| Crystal | Space group | Case | Functional | Remark | Result |
|---|---|---|---|---|---|
| Pa7Ni2Ag2 | Imm2 | - | ML-r2SCAN | - | localised surface plasmon Q factor (−ε1/ε2) for 633 nm light 0.38 |
| LiMg2V3Fe2Si4 | P-3m1 | - | ML-r2SCAN | - | Fermi-level spin polarization magnitude 0.5 % |
| Ta5CMo4 | P4/mmm | - | ML-r2SCAN | - | imaginary dielectric function ε2 (interband only) at 0.75 eV 45.7 |
| Pt3Ge2Te | Pnma | - | ML-r2SCAN+rVV10 | - | volume per atom 18.4 Å³/atom |
| KBa15Sr7LaSb16 | P1 | - | ML-r2SCANh | - | net magnetization 0.000 Bohr magnetons per atom |
| LaC7N2F13 | C2 | - | ML-r2SCAN | - | density ρ 2.52 g/cc |
| In8Cr2Sb | C2/m | - | ML-r2SCAN | - | density of states at the Fermi level with spin-orbit coupling 0.434 per eV per atom |
| Nd5As2O10Cl | C2/m | - | ML-r2SCAN | - | total IR intensity 13233 km/mol |
| K2CrO3(SO4) | P2_1/c | Vac_K defect, in the growth environment that most promotes this defect | ML-r2SCAN with HSE06 band edges | further charges may be stable | defect formation energy at the valence band maximum (q = +2) 0.69 eV |
| Zn4B6O12Se | I-43m | - | ML-r2SCAN | - | Pugh ratio (K/G) 2.11 |
| Mg2LaPaO6 | P2_1/c | - | ML-r2SCAN shifted to the HSE06 gap | - | limiting efficiency of a 0.5-micrometre-thick solar cell based on the direct absorption spectrum 0.1 % |
| SrTiGe3O9 | P-6c2 | at 300 K | ML-r2SCAN | - | 4ph percentage of the scattering rate of heat-carrying modes 11.9 |